Crystal  Symmetry  System  Method  Remark  Result
hexagonal FrNiBr₃  P6₃/mmc  -  ML-HSE06  -  predicted band gap 3.70 eV
amorphous 35.1Ta₂O₅·64.9TiO₂  -  -  ML-r2SCAN+rVV10  a learned potential made the glass  formation energy per atom (E_form) -3.14 eV/atom
Pb3SI3Br  P21/m  -  ML-HSE06  -  ε_inf 6.27
amorphous 39.4Al₂O₃·36.4MgO·12.1Ta₂O₅·12.1GeO₂  -  -  ML-r2SCAN  a learned potential made the glass  formation energy per atom (ΔE_f) -2.97 eV/atom
Pd2Ga  I4/mmm  (110) surface  ML-LDA  -  specific surface energy 1.57 J m⁻²
rhombohedral AgZr₂(VO₄)₃  R3̄c  missing O atom  ML-r2SCAN with HSE06 band edges  further charges may be stable  (0/−) charge transition level above the VBM 3.20 eV
rhombohedral Sc₃O₃N  R3m  -  ML-r2SCAN  -  bulk modulus K 180 GPa
triclinic Ga₆As₄O₁₅  P1̄  -  ML-r2SCAN  -  static relative permittivity 7.9